Estimates, from a fitted model

Table. ML-estimated high-frequency dielectric constant.
tetragonal Zr$_{0.03}$Ti$_{0.97}$PbO$_{3}$ (zirconium titanium lead oxide) (P4mm, No. 99), 5.8
Mn$_{7}$CrO$_{12}$ (manganese chromium oxide), 6.3
Ca$_{2}$Mg$_{2}$Fe$_{12}$O$_{22}$ (calcium magnesium iron oxide), 5.3
NaTa$_{2}$O$_{5}$ (sodium tantalum oxide), 4.45
monoclinic Mn$_{3}$Mg$_{2}$O$_{8}$ (manganese magnesium oxide) (C2/m, No. 12), 5.1
MgSb$_{2}$Sr$_{2}$, 8.3
Sr$_{3}$Zn$_{2}$Cd$_{4}$P$_{6}$ (strontium zinc cadmium phosphide), 9.9
GeKNbO$_{5}$, 3.62
Cu$_{2}$GeO$_{2}$Se, 6.8
ClEr$_{3}$O$_{4}$, 3.51
CaScGaO$_{4}$ (calcium scandium gallium oxide), 3.54
Cl$_{8}$NbP, 3.81
FeAs2NO7 (P21/c), 3.33
Ir$_{2}$WCdS$_{6}$ (iridium tungsten cadmium sulfide), 10.0
Ca$_{2}$Zn$_{2}$V$_{12}$O$_{22}$ (calcium zinc vanadium oxide), 5.8
La2Al2Sb2Se9, 8.9